non-crystalline As41Te59 (at.%) | an ML model of a learned potential | density: 5.4 g/cm³